formula  space group  functional  result
AlV2CoO8  C2/c, no. 15  ML-r2SCAN+U  net moment 0.000 μB per atom
K3AuSe  Cmcm, no. 63  ML-DFT-r2SCAN  cohesive energy 2.53 eV/atom